{"formula": "amorphous Fe49La34Ti17 oxide", "xc": "ML-r2SCAN+rVV10", "remark": "a learned potential made the glass", "mass density (ρ) [g/cm³]": 5.49}
{"formula": "C10Li10MgI2N4", "sg": "P-1, triclinic", "xc": "ML-r2SCAN+rVV10", "predicted energy gap [eV]": 2.62}
{"formula": "Ba2H2Se", "sg": "P-3m1", "case": "temperature: 300", "xc": "ML-r2SCAN+rVV10", "r2SCAN-BTE orientationally averaged lattice thermal conductivity at 300 K in the isotopically pure limit [W/(m·K)]": 4.8}
{"formula": "Ca10As2S7", "sg": "P21/c, monoclinic", "case": "(11-1) surface plane", "xc": "ML-r2SCAN+rVV10", "IP [eV]": 3.64}
{"formula": "ordered Ba0.75Sr2Ca0.25Zn3Pt4", "sg": "P-1, triclinic", "xc": "ML-DFT-r2SCAN", "plasma energy ħω_p [eV]": 2.63}
{"formula": "Ca2N/1L-PdS2 junction", "xc": "ML-r2SCAN+rVV10 with HSE06 band edges", "remark": "this method failed a lab check", "Schottky barrier height for electrons [eV]": 0.69}
{"formula": "La4Nb5Sb4", "sg": "I4/m, tetragonal", "case": "(100) surface plane", "xc": "ML-DFT-r2SCAN", "γ_surf [J m-2]": 1.12}
{"formula": "HfO2–Y2O3 glass (74.2 mol% HfO2, 25.8 mol% Y2O3)", "xc": "ML-r2SCAN with HSE06's shift", "remark": "a learned potential made the glass; this method failed a lab check", "predicted band gap energy by the Tauc method [eV]": 5.49}
{"formula": "N2Si", "sg": "Fm-3m, cubic", "xc": "ML-DFT-r2SCAN", "formation energy [eV per atom]": -0.40}
{"formula": "NaSc2PS2", "sg": "P-3m1", "xc": "ML-DFT-r2SCAN", "r2SCAN high-frequency relative permittivity": 8.3}
{"formula": "a-ZrO2 with a crystalline MoZrC2 metal gate, with 7 interfacial O atoms per nm²", "xc": "ML-DFT-r2SCAN", "remark": "a learned potential made the glass; this method failed a lab check", "EWF [eV]": 3.99}
{"formula": "Y2O3–SiO2–Al2O3–La2O3 glass (38.6 mol% Y2O3, 48.5 mol% SiO2, 6.8 mol% Al2O3, 6.1 mol% La2O3)", "xc": "ML-r2SCAN+rVV10", "remark": "a learned potential made the glass", "energy of formation [eV per atom]": -3.55}